Estimates from a network trained on simulations for materials that may not exist (not first-principles results)

According to ML-r2SCAN, glassy Al-Si-O-N (cation ratio Al:Si = 59:41, N/(N+O) = 0.12) (remark: a learned potential made the glass) has an estimated band gap including tail states of 3.72 eV.
At the ML-r2SCAN+D3 level, glassy Sb–Te (37 at.% Sb and 63 at.% Te) (remark: a learned potential made the glass) shows an estimated bandgap without tail states of 0.92 eV.